- fcc gallium, Ag as a dilute alloying solute: ML-r²SCAN enthalpy of solution from the pure element 0.28 eV